Au1 Ga3 Y1 (space group I4mm) / ML-r2SCAN / shear modulus 35.1 GPa